Estimates, from a fitted model

Each compound, then its ML-estimated bandgap [electron volts]
Er2O2(SiN2) = 4.1
C1 Cl3 I2 Ni1 O3 S1 = 2.4
Al4 Ca1 Cu1 In2 O11 = 3.2
DyIn2.82Ga0.18S6 = 1.5
Ba1 C12 I2 N4 = 3.3
Ba3TaIrNO6 = 1.7
Cd3 Dy1 P3 = 1.0
Cd0.98Mg0.02Te = 1.6